Neural-network predictions for real and hypothetical materials:

compound	space group	method	remark	result
Ca2MgSO6	R3	ML-HSE	-	εs 13.1
Au3La on top of a-Al2O3	-	ML-r²SCAN	a learned potential made the glass	rigid work of separation 1.70 J m⁻²
BaAuP	P-6m2	ML-r2SCAN+rVV10	-	shear modulus μ 38.9 GPa
SrLa4Te5	C2/m	ML-r2SCAN+rVV10	-	shear modulus μ 25.8 GPa
KAsO3	P-42_1c	ML-DD-r2SCANH with spin-orbit coupling	-	estimated band gap 8.16 eV
C11H10N4O3	P-1	ML-r²SCAN	without LO-TO splitting	ω_max(Γ) 3228 cm^-1
amorphous 62ZnO–23GeO2–15WO3 (mol%)	-	ML-r2SCAN+rVV10	a learned potential made the glass	formation energy relative to the pure elements -1.79 eV per atom
GaAs/MgS1−xTex (x = 0.25) heterojunction, coherently strained to (110)-oriented Ge	-	ML-HSE06 + SOC	this method failed a lab check	barrier height for holes going from GaAs to MgS0.75Te0.25 1.24 eV
interface between CoZn13 and N-terminated diamond (110)	-	ML-r²SCAN	-	interfacial energy γ 5.07 J m⁻²
Ag3Rh	I4/mmm	ML-PBEsol + SOC	-	ρ(300 K) 10.3 μΩ-cm
Sr4CaLu2O8	I4/mmm	ML-r²SCAN	-	high-frequency dielectric constant 3.61
NaSrYCl6	P-31c	ML-HSE	-	estimated band gap 6.62 eV
crystalline TaIn on amorphous HfO2	-	ML-r²SCAN	a learned potential made the glass	rigid work of separation 1.60 J m⁻²
Cs2AgU3S8	Cm	ML-HSE	-	estimated band gap 1.61 eV
a-Al13As18Te55S14	-	ML-r2SCAN+D3	a learned potential made the glass	estimated E_gap (excl. tail states) 1.12 eV
Al6SiTe3O20	Cmmm	an ML model of an optimally tuned hybrid with spin-orbit coupling	-	estimated band gap 5.38 eV